| Crystal | Space group | System | Method | Remark | (0/+) level relative to the valence band maximum [eV] |
|---|---|---|---|---|---|
| germania | Pbcn, no. 60 | P dopant on a Ge site ($\mathrm{P_{Ge}}$) | ML-r2SCAN with HSE06 band edges | further charges may be stable | 4.03 |
| Nb1 O6 Rb2 Ta1 | R3, no. 146 | Rb-on-Ta antisite defect ($\mathrm{Rb_{Ta}}$) | ML-r2SCAN with HSE06 band edges | further charges may be stable | 1.40 |
| ordered Sc$_{0.5}$Al$_{0.5}$N | Pmc2$_{1}$, no. 26 | Fe dopant on a Sc site ($\mathrm{Fe_{Sc}}$) | ML-HSE | further charges may be stable | 0.42 |
| BaGeTeO6 | P312 | Sb on Te's site | ML-r2SCAN with HSE06 band edges | further charges may be stable | 0.78 |
| O5 Pd1 Se2 | C2/c, no. 15 | N dopant on an O site ($\mathrm{N_{O}}$) | ML-r2SCAN+rVV10 with HSE06 band edges | further charges may be stable | 0.39 |
| Ir2S3 | Pbcn | interstitial H | ML-r2SCAN with HSE06 band edges | further charges may be stable | 1.40 |
| As3 Na1 Zn4 | R$\bar{3}$m, no. 166 | As-site vacancy ($\mathrm{V_{As}}$) | ML-DD-RSH-CAM | further charges may be stable | 0.67 |
| gallium(III) phosphide | P6$_{3}$mc, no. 186 | Ge dopant on a P site ($\mathrm{Ge_{P}}$) | ML-DD-RSH-CAM | further charges may be stable | 0.08 |